Properties predicted by machine learning for known or invented materials (not calculations).

When a CaF2(110) [Fm-3m]/NiSb(10-10) [P63/mmc] stack is calculated with ML-r2SCAN+rVV10 (remark: this method failed a lab check), the work of separation (WoS) is 0.3 J m-2.
We ran ML-r2SCAN+rVV10 on a SrTiO3(110) [Pm-3m]/Os(10-11) [P63/mmc] stack (remark: this method failed a lab check) and found that its work of separation (WoS) is 2.0 J m-2.
When a Nb3B4(001) [Immm]/ZnSb(100) [Pbca] stack is calculated with ML-r2SCAN+rVV10 (remark: this method failed a lab check), the work of separation (WoS) is 2.7 J m-2.
When a Ti2O(0001) [P-3m1]/Nb2O5(100) [C2/c] stack is calculated with ML-r2SCAN+rVV10 (remark: this method failed a lab check), the work of separation (WoS) is 4.6 J m-2.